# Approximate values from a learned model for possibly hypothetical materials

[ML-r2SCAN meta-GGA] BN4Ti2 [Cmcm, #63], (130) slab: sulfur adsorption energy calculated with the r²SCAN functional = -0.8 eV